Surrogate-model predictions

wurtzite GaN, S_N-O_i pair by estimated HSE06 => binding energy (positive if they attract) (S_N(+1) + O_i(0) → S_N–O_i(+1)) -0.02 eV
hexagonal La2O3, Al_La-La_i pair by ML-estimated HSE06 => energy released by the reaction Al_La(0) + La_i(+3) → Al_La–La_i(+3) 0.97 eV
HfSiO4 in I41/amd, In on the Hf sublattice as a nearest neighbour of the Fe-on-Si substitution by surrogate HSE06 => binding energy (positive if they attract) (Fermi level at the conduction band's bottom) -0.66 eV
SiGe, ordered as zinc blende (the real alloy is random), substitutional Sn on the Ge site as a nearest neighbour of one Cu atom in an interstitial position by surrogate HSE06 => reaction energy gain for Sn_Ge(0) + Cu_i(-1) → Sn_Ge–Cu_i(-1) 0.12 eV
β-Si3N4, complex of C at a Si site and substitutional In on the Si sublattice by estimated HSE06 => neutral complex dissociation energy 1.29 eV
ZB GaAs, nearest-neighbour configuration of one S atom in place of a host As atom and a single Cd atom replacing Ga by surrogate HSE06 => binding energy, neutral complex from neutral partners 2 eV
monoclinic HfO2 in P21/c, first-neighbour pair formed by one Si atom in place of a host Hf atom and C at an interstitial site by ML-predicted HSE06 => binding energy of the complex formed via Si_Hf(0) + C_i(0) → Si_Hf–C_i(0) 2.19 eV
α-quartz SiO2 in P3221, complex of interstitial Cu and Li occupying one Si site at nearest-neighbour separation by ML-predicted HSE06 => binding energy (positive if they attract) (Li_Si(-2) + Cu_i(+1) → Li_Si–Cu_i(-1)) 3.93 eV
4H-SiC, Cr_i interstitial paired with an O_i interstitial by estimated HSE06 => binding energy of the complex formed via Cr_i(+2) + O_i(0) → Cr_i–O_i(+2) 1.4 eV
monoclinic ZrO2, Ca on Zr's site next to P on O's site by surrogate HSE06 => complex binding energy with E_F at mid-gap 1.51 eV
rutile SnO2, substitutional Al on the Sn sublattice paired with an extra, interstitial K atom by estimated HSE06 => binding energy evaluated at the conduction band's bottom 0.74 eV
zinc-blende ZnTe, Ga at a site normally held by Zn with Al occupying one Zn site as its nearest neighbour by ML-estimated HSE06 => binding energy (attraction positive) for Al_Zn(+1) + Ga_Zn(-1) → Al_Zn–Ga_Zn(0) 0.47 eV
Si-I, complex of interstitial N and Ga on the Si sublattice at nearest-neighbour separation by surrogate HSE06 => association energy for Ga_Si(-1) + N_i(+1) → Ga_Si–N_i(0) 0.93 eV
wurtzite AlN in P63mc, nearest-neighbor pair of Sr on the Al site and Ca substituting for Al by ML-estimated HSE06 => fixed-charge binding energy (q = -1) 0.24 eV
2H-MoS2 in P63/mmc, As_Mo-Mn_Mo pair by estimated HSE06 => binding energy at E_F = mid-gap 0.14 eV
β-Ga2O3 in C2/m, C_Ga-Zr_Ga complex by ML-predicted HSE06 => binding energy (positive if they attract) (C_Ga(+2) + Zr_Ga(+1) → C_Ga–Zr_Ga(+3)) -0.27 eV
orthorhombic Si2N2O, O on Si's site next to Y on Si's site by ML-estimated HSE06 => binding energy (attraction positive) for O_Si(+2) + Y_Si(0) → O_Si–Y_Si(+2) 1.68 eV
rhombohedral LaAlO3, Cd_La-Li_i complex by ML-estimated HSE06 => binding energy in the neutral charge state 5.37 eV
fluorite CaF2, N_F-Na_Ca pair by estimated HSE06 => fixed-charge binding energy (q = +4) 1.23 eV
α-Al2O3, Re on Al's site next to a vacancy of Al by ML-estimated HSE06 => binding energy (positive if they attract) (between neutral defects) 7.66 eV
rutile GeO2, one N atom in place of a host O atom directly beside Na occupying one Ge site by ML-HSE06 => binding energy (positive if they attract) (between neutral defects) 2.01 eV
germanium, Zn replacing a Ge atom next to a Mn atom at an interstitial site by surrogate HSE06 => charge-neutral pair binding energy 2.32 eV
InGaZnO4 in P2/m, Li on the Zn sublattice and substitutional As on the Zn site on neighbouring sites, an ordered alloy by ML-HSE06 => binding energy (positive if they attract) (As_Zn(+1) + Li_Zn(-1) → As_Zn–Li_Zn(0)) 0.49 eV
tungstenite (WS2) in P63/mmc, complex of substitutional molybdenum on the tungsten sublattice and sodium on the tungsten site by ML-estimated HSE06 => pair binding energy (Mo_W(0) + Na_W(-3) → Mo_W–Na_W(-3)) -0.15 eV
zinc-blende CdTe, In on Cd's site next to N on Te's site by ML-predicted HSE06 => binding energy of the neutral pair 1.99 eV
bulk hexagonal BN, complex of a single Na interstitial and Si on the B sublattice at nearest-neighbour separation by ML-HSE06 => charge-conserving binding energy for Si_B(+1) + Na_i(+1) → Si_B–Na_i(+2) -0.76 eV
zinc-blende AlAs in F-43m, Mo_Al-V_As pair by estimated HSE06 => binding energy at E_F = the conduction band's bottom 1.45 eV
tetragonal SnO, complex of Be on the Sn site and the O vacancy by ML-HSE06 => binding energy, neutral complex from neutral partners 0.84 eV
cubic BAs in F-43m, nearest-neighbour pair of the C_B substitutional defect and substitutional N on the As site by estimated HSE06 => binding energy with pair and constituents neutral 1.22 eV
bixbyite In2O3 in Ia-3, nearest-neighbor pair of an O vacancy and Mo substituting for In by ML-estimated HSE06 => neutral complex dissociation energy 0.37 eV
CuAu-I ordered InGaAs2 in P-4m2, single Zr atom replacing In and Sc at a site normally held by In side by side, an ordered alloy by estimated HSE06 => binding energy of the complex formed via Sc_In(0) + Zr_In(+1) → Sc_In–Zr_In(+1) -0.01 eV
zinc-blende GaP in F-43m, C on Ga's site next to Na on Ga's site by surrogate HSE06 => binding energy in the neutral charge state 2.6 eV